# Predictions of a model fitted to DFT for materials that may not exist

| Compound | Symmetry | Method | Result |
|---|---|---|---|
| Nd4Li3KSe8 | R-3m | ML-r2SCAN | r2SCAN-calculated ε_inf 5.86 |
| BeMgO2 | I-42d | ML-HSEsol | electronic part of the relative permittivity (ε_el) 2.83 |
| RaCu(PO4)F | P212121 | ML-HSE06 | electronic part of the relative permittivity (ε_el) 2.98 |
| TlPO2F2 | Cmcm | ML-r2SCAN | electronic part of the relative permittivity (ε_el) 2.70 |
| MoAl2O6 | P4_2/mnm | ML-HSE06, on the structure from r2SCANh | ε_∞ (HSE06) 4.85 |
| BeLiAs | P4/nmm | ML-r2SCAN | r2SCAN-calculated ε_inf 8.3 |
| Ba3V2O8 | R-3m | ML-r2SCAN | r2SCAN-calculated ε_inf 3.68 |
| LuKS2 | R-3m | ML-HSE06 | electronic part of the relative permittivity (ε_el) 4.39 |
| ReNiSbO7 | P-3 | ML-HSE06 | electronic part of the relative permittivity (ε_el) 3.61 |
| CdNa4P2 | Cm | ML-r2SCAN | r2SCAN-calculated ε_inf 6.69 |
| Sc2O2S | P-3m1 | ML-r2SCAN | r2SCAN-calculated ε_inf 5.72 |
| Na4MnV2CoO8 | P-1 | ML-HSE06, on the structure from r2SCAN | electronic part of the relative permittivity (ε_el) 4.25 |
| Mo2Sr3O9 | C2/c | ML-HSEsol | electronic part of the relative permittivity (ε_el) 4.37 |
| MoNb4Ba7O20 | P3m1 | ML-r2SCAN | r2SCAN-calculated ε_inf 4.38 |
| FeZnSi2O6 | C2/c | ML-HSE06 | electronic part of the relative permittivity (ε_el) 2.97 |
| C18H22NiO14 | P-1 | ML-r2SCAN | r2SCAN-calculated ε_inf 2.89 |
| MnLu4S7 | C2/m | ML-r2SCAN | electronic part of the relative permittivity (ε_el) 6.68 |
| BaTeSe2 | P-42_1m | ML-HSE06 | electronic part of the relative permittivity (ε_el) 8.01 |
| Be2Al3Zn4P3N12 | P-1 | ML-r2SCAN | r2SCAN-calculated ε_inf 4.61 |
| AlLuO3 perovskite | - | ML-HSE06 | electronic part of the relative permittivity (ε_el) 3.68 |
| KFeBr3 | Pnma | ML-HSE06 | electronic part of the relative permittivity (ε_el) 3.45 |
| AcCuTe2 | P3m1 | ML-r2SCAN | r2SCAN-calculated ε_inf 9.2 |
| HgCd3S4 | I-42m | ML-r2SCAN | r2SCAN-calculated ε_inf 6.26 |
| MoNiF6 | R-3 | ML-HSE06 | electronic part of the relative permittivity (ε_el) 2.53 |